ML-r2SCAN+rVV10 with HSE06 band edges predicts that ML ZrNCl contacted by Sb (0001) (remark: this method failed a lab check) has an n-type barrier height of 0.22 eV. ML-r2SCAN+rVV10 with HSE06 band edges predicts that ML WSe2 contacted by Ag (100) (remark: this method failed a lab check) has an n-type barrier height of 0.59 eV. ML-r2SCAN+rVV10 with HSE06 band edges predicts that ML WSi2N4 contacted by Mo (110) (remark: this method failed a lab check) has an n-type barrier height of 0.34 eV. ML-r2SCAN+rVV10 with HSE06 band edges gives ML BiOBr contacted by CuZn (110) (remark: this method failed a lab check) an n-type barrier height of -0.25 eV. ML-r2SCAN+rVV10 with HSE06 band edges predicts that ML PtTe2 contacted by W (100) (remark: this method failed a lab check) has an n-type barrier height of 1.22 eV. ML-r2SCAN+rVV10 with HSE06 band edges predicts that ML MoSi2N4 contacted by ZrTe2 (remark: this method failed a lab check) has an n-type barrier height of 1.37 eV. ML-r2SCAN+rVV10 with HSE06 band edges gives ML α-In2Se3 (tetrahedral In down) contacted by RuO2 (110) (remark: this method failed a lab check) an n-type barrier height of 0.96 eV. ML-r2SCAN+rVV10 with HSE06 band edges gives monolayer Bi2Te3 on Pt(100) (remark: this method failed a lab check) an n-type barrier height of -0.44 eV. ML-r2SCAN+rVV10 with HSE06 band edges predicts that ML GeS contacted by Rh (100) (remark: this method failed a lab check) has an n-type barrier height of 0.76 eV. ML-r2SCAN+rVV10 with HSE06 band edges gives ML WSi2N4 contacted by TaC (100) (remark: this method failed a lab check) an n-type barrier height of 0.39 eV. ML-r2SCAN+rVV10 with HSE06 band edges predicts that monolayer BiOBr on Cu(100) (remark: this method failed a lab check) has an n-type barrier height of -0.51 eV. ML-r2SCAN+rVV10 with HSE06 band edges gives monolayer PdS2 on NiSi2(111) (remark: this method failed a lab check) an n-type barrier height of 0.69 eV.